Estimates for ideal, clean interfaces

the TiB (001) [Pnma]/CaSe (100) [Fm-3m] interface was studied in ML-predicted r²SCAN+rVV10 (remark: this method failed a lab check: work of separation), where its work of separation equals 1.41 J/m².